Values estimated by a neural network for known or invented materials.

BPt6Ag in P4/mmm / ML-r²SCAN / plasma frequency ωp 5.48 eV
Y3Pt3Ga8 in C2/m / ML-r²SCAN / plasma frequency ωp 3.30 eV
C9Fe4Gd4MnRu4 in C2/m / ML-r²SCAN / plasma frequency ωp 1.82 eV
Sr-Ru compound Sr4Ru3 in C2/m / ML-r²SCAN / plasma frequency ωp 2.19 eV
AgBa2Si4Zn in P-31m / ML-r²SCAN / plasma frequency ωp 3.06 eV
Ag4ZrZn5 in P4/mmm / ML-r²SCAN / plasma frequency ωp 6.11 eV
Y-Ru-Sn compound Y3Ru2Sn in P4/mmm / ML-r²SCAN / plasma frequency ωp 4.63 eV
MnNiSSe in R3m / ML-r²SCAN+rVV10 / plasma frequency ωp 2.40 eV
ordered ScMg0.75Zn0.25 in P4/mmm / ML-r²SCAN / plasma frequency ωp 3.24 eV
LaIr2In5 in Immm / ML-r²SCAN, from the Fermi surface / mean plasma energy ħω_p 4.14 eV
Hf-Fe-Pt compound Hf6FePt2 in Amm2 / ML-r²SCAN / plasma frequency ωp 2.43 eV
MnZn2Co2MoPt5 in P-3m1 / ML-r²SCAN / ħω_p (r²SCAN) 3.57 eV